Machine-learning estimates, not calculations

P-3m1 Ta2C(10-10) on Pna21 BeSiN2(010) | ML-estimated r²SCAN+rVV10 (remark: this method failed a lab check: work of separation) | work of separation 3.38 J/m²
Pnma GeSe(001) on P-43m Cu3NbSe4(100) | ML-estimated r²SCAN+rVV10 | work of separation 0.47 J/m²
orthorhombic Ba₃P₄(110) with a tetragonal Mo₂N(001) overlayer | ML-estimated r²SCAN+rVV10 (remark: this method failed a lab check: work of separation) | work of separation 1.43 J/m²
Im-3m Ta(110) on Fm-3m SrF2(110) | ML-estimated r²SCAN+rVV10 (remark: this method failed a lab check: work of separation) | work of separation 0.74 J/m²
hexagonal WC(10-11) with a monoclinic TaTe₂(20-1) overlayer | ML-estimated r²SCAN+rVV10 | work of separation 1.35 J/m²
orthorhombic LiC(101) with a hexagonal Ru₇B₃(11-20) overlayer | ML-estimated r²SCAN+rVV10 (remark: this method failed a lab check: work of separation) | work of separation 2.06 J/m²
tetragonal Pt₃Ge(101) with a hexagonal Nb₄AlC₃(0001) overlayer | ML-estimated r²SCAN+rVV10 | work of separation 4.86 J/m²
hexagonal BaAgP(10-10) with a tetragonal CrO₂(100) overlayer | ML-estimated r²SCAN+rVV10 (remark: this method failed a lab check: work of separation) | work of separation 1.36 J/m²
Pm-3m PdCu3(100) on Pm-3m SrMg(100) | ML-estimated r²SCAN+rVV10 | work of separation 2.58 J/m²
TiO2-terminated BaTiO₃(001) covered by Bi(0001) | ML-estimated r²SCAN+rVV10 (remark: this method failed a lab check: a work of adhesion's change between two substrates) | work of separation 0.48 J/m²
CaMoO₄(112) covered by NiAl(110) | ML-estimated r²SCAN+rVV10 (remark: this method failed a lab check: a work of adhesion's change between two substrates) | work of separation 0.65 J/m²
NiGe(210) covered by Co(0001) | ML-estimated r²SCAN+rVV10 (remark: this method has passed no lab check, and failed one on pairs that react) | work of separation 2.85 J/m²
cubic Ca₃BiN(100) with a rhombohedral Al₂O₃(01-12) overlayer | ML-estimated r²SCAN+rVV10 | work of separation 1.62 J/m²
monoclinic Te₂O₅(100) with a tetragonal BaTiO₃(100) overlayer | ML-estimated r²SCAN+rVV10 | work of separation 0.91 J/m²
P-6m2 NbN(10-11) on R-3m RbHoS2(0001) | ML-estimated r²SCAN+rVV10 (remark: this method failed a lab check: work of separation) | work of separation 0.34 J/m²
cubic LiGa(111) with a tetragonal Y₂BiO₂(001) overlayer | ML-estimated r²SCAN+rVV10 | work of separation 1.47 J/m²
V(110) on SrF2(110) (fluorite structure) | ML-estimated r²SCAN+rVV10 (remark: this method failed a lab check: a work of adhesion's change between two substrates) | work of separation 0.84 J/m²
P63/mcm Hf5Ge3(10-10) on P4/nmm NdOBr(001) | ML-estimated r²SCAN+rVV10 (remark: this method failed a lab check: work of separation) | work of separation 0.71 J/m²
cubic InTe(100) with a hexagonal ScB₂(10-11) overlayer | ML-estimated r²SCAN+rVV10 | work of separation 1.44 J/m²
hexagonal Ti(10-10) with a hexagonal Zr(0001) overlayer | ML-estimated r²SCAN+rVV10 | work of separation 3.87 J/m²
cubic Ge(110) with a hexagonal CdBr₂(0001) overlayer | ML-estimated r²SCAN+rVV10 | work of separation 0.21 J/m²
cubic RbI(100) with a cubic Na(110) overlayer | ML-estimated r²SCAN+rVV10 (remark: this method failed a lab check: work of separation) | work of separation 0.15 J/m²
cubic VTc(110) with a cubic LaRh₂(111) overlayer | ML-estimated r²SCAN+rVV10 | work of separation 3.13 J/m²
cubic Au(100) with a cubic HoMg(100) overlayer | ML-estimated r²SCAN+rVV10 | work of separation 3.44 J/m²